Surrogate-model predictions

When C2/m Nb₂Se(100) grown on Fm3̄m zirconium nitride (100) is calculated with ML-r²SCAN+rVV10, the work of separation is 2 J/m^2.

We ran ML-r²SCAN+rVV10 on P6₃/mmc zirconium(101̄0) grown on I4/mmm Ba₄Sb₂O(001) (remark: this method failed a lab check: work of separation) and found that its work of separation is 1.6 J/m^2.

When Pnma Mg2SiO4(101) on F-43m BeTe(110) is calculated with ML-r²SCAN+rVV10, the work of separation is 1.4 J/m^2.

When Pm3̄m TiRu(110) grown on Pm3̄m TbZn(111) is calculated with ML-r²SCAN+rVV10, the work of separation is 3.2 J/m^2.

We ran ML-r²SCAN+rVV10 on Ama2 Sr₂GeSe₄(010) grown on I4̄2m Cu₂CdGeTe₄(110) and found that its work of separation is 0.6 J/m^2.

When Pm3̄m scandium trialuminide (110) grown on Pbcn calcium metaborate (001) is calculated with ML-r²SCAN+rVV10 (remark: this method failed a lab check: work of separation), the work of separation is 0.7 J/m^2.

When P4/mbm Nb₃Si₂(110) grown on Fm3̄m iridium(111) is calculated with ML-r²SCAN+rVV10, the work of separation is 5.6 J/m^2.

We ran ML-r²SCAN+rVV10 on Fd3̄m SrPd₂(111) grown on Pnma lanthanum ferrite (110) (remark: this method failed a lab check: work of separation) and found that its work of separation is 1.9 J/m^2.